Surrogate-model predictions

crystal	functional	work per unit area to separate the interface into two free surfaces [J m⁻²]
cubic Nb3Te(110) on a hexagonal Nb2AlC(0001) substrate	ML-estimated r2SCAN+rVV10	4.5
tetragonal Nb3Si2(110) on a cubic Nb(110) substrate	ML-estimated r2SCAN+rVV10	4.33